AcMgB2Se4BrO (R-3)
functional: ML-hybrid DFT (HSE06)
estimated band gap: 3.43 eV

CrRhO4 (P21/c)
functional: ML-hybrid DFT (HSE06)
estimated band gap: 0.03 eV

K4NaCuO2Pb (I4/m)
functional: ML-hybrid DFT (HSE06)
estimated band gap: 1.11 eV

monoclinic SrLiP$_{2}$O$_{7}$ (#14)
functional: ML-hybrid DFT (HSE06)
estimated band gap: 3.41 eV

Ca2HfZr2F16 (P212121)
functional: ML-hybrid DFT (HSE06)
estimated band gap: 8.65 eV

tetragonal LaSc$_{32}$Zn$_{24}$Cd$_{7}$ (#123)
functional: ML-hybrid DFT (HSE06)
estimated band gap: 0.00 eV

orthorhombic Zr$_{3}$Si$_{3}$SnAsSe$_{6}$ (#59)
functional: ML-hybrid DFT (HSE06)
estimated band gap: 0.00 eV

CsRu4O8 (I4/m)
functional: ML-hybrid DFT (HSE06)
estimated band gap: 0.09 eV

hexagonal Zr$_{2}$TeBr$_{2}$ (#194)
functional: ML-hybrid DFT (HSE06)
estimated band gap: 0.20 eV

tetragonal Ho$_{2}$Be$_{2}$GeO$_{7}$ (#113)
functional: ML-hybrid DFT (HSE06)
remark: 4f levels left out
estimated band gap: 6.38 eV

Sr2La4Co5ReO16 (Pnma)
functional: ML-hybrid DFT (HSE06)
estimated band gap: 1.93 eV

CsKLi4Sb2 (Pmm2)
functional: ML-hybrid DFT (HSE06)
estimated band gap: 1.27 eV

trigonal Ag$_{3}$RbTe$_{2}$O$_{8}$ (#164)
functional: ML-hybrid DFT (HSE06)
estimated band gap: 2.15 eV

tetragonal MgV$_{4}$Co$_{3}$O$_{14}$ (#123)
functional: ML-hybrid DFT (HSE06)
estimated band gap: 3.13 eV

orthorhombic KRbN$_{2}$O$_{4}$ (#69)
functional: ML-DD-RSH-CAM with spin-orbit coupling
estimated band gap: 7.46 eV

orthorhombic Tl$_{2}$MnSe$_{2}$ (#72)
functional: ML-hybrid DFT (HSE06)
estimated band gap: 1.60 eV